Approximate values: calculated results with some random noise added.

For reference, the approximate r2SCAN meta-GGA upper bound for the barrier height of long-range 3-D migration for Al migration by the interstitial mechanism in GeO2 (P42/mnm, rutile, charge +3) is 1.63 eV.
According to approximate HSE06 hybrid DFT, the pair binding energy (neutral defects, positive = bound) for S on N's site next to Sc on Al's site in wurtzite AlN (P63mc) equals about 0.4 eV.
Turning to the 2D heterostructure CdBr₂/LaOI (remark: this method failed a lab check: barrier for holes), the approximate r2SCAN+rVV10 with HSE06 band edges valence-band edge of the bottom layer above that of the top layer amounts to 0.41 eV.
The approximate r2SCAN+rVV10 with HSE06 band edges value of the valence-band edge of the bottom layer above that of the top layer for ZrSe2 on PdSe2 (remark: this method failed a lab check: barrier for holes) is -0.22 eV.
For substitutional Be on the Ge site at the GaAs/Ge(001) interface (areal density 1.55 × 10¹⁴ cm⁻²), we find the approximate r2SCAN meta-GGA segregation energy from bulk Ge to be -0.6 eV.
The partition energy ΔE_part (Si₀.₅Ge₀.₅ − Ge) for Li_i at the Si₀.₅Ge₀.₅/Ge(001) heterointerface (areal density 1.55 × 10¹⁴ cm⁻²) (remark: the alloy is an ordered stand-in), according to approximate r2SCAN meta-GGA, is -0.1 eV.
This section concerns Ge in place of Ga or In at the interface of In0.25Ga0.75As on GaAs(001) (1.56×10¹⁴ per cm²), whose energy at the Ga site in bulk GaAs relative to the main interface site in approximate r2SCAN meta-GGA is 0.02 eV.
Evaluating the valence-band edge of the film above that of the substrate for PbZrO₃(001) [Pbam] covered by Cu₂CdGeTe₄(001) [I4̄2m] with approximate r2SCAN+rVV10 with HSE06 band edges gives about 1.0 eV.
The approximate HSE06 hybrid DFT data give the pair binding energy (neutral defects, positive = bound) for C on N's site next to C on N's site in beta-Si3N4 (P63/m) as 2.0 eV.
At the approximate HSE06 hybrid DFT level, the segregation energy from bulk Si for substitutional Pb on Ge or Si sites at the Ge/Si(111) interface (areal density 1.95 × 10¹⁴ cm⁻²) is about -0.10 eV.
Property: conduction-band edge of the second layer above that of the first layer; system: a Si₀.₈₁₂₅Ge₀.₁₈₇₅/Si₀.₄₀₆₂₅Ge₀.₅₉₃₇₅ heterostructure, coherently strained to (001)-oriented Si; approximate HSE06 + spin-orbit coupling value: about 0.26 eV.
We report the approximate HSE06 + spin-orbit coupling conduction-band edge of the second layer above that of the first layer for an In₀.₄₃₇₅Ga₀.₅₆₂₅As₀.₄₃₇₅Sb₀.₅₆₂₅/InAs heterostructure, coherently strained to (001)-oriented GaSb as about -0.22 eV.
